Estimates, from a fitted model

Here we consider Cl7 O7 Re3 (space group #159), which has an ML-estimated lattice constant c of 7.1 Å. Here we consider Ag2 Si2 Zr1 (space group #139), which has an ML-estimated lattice constant c of 12.0 Å.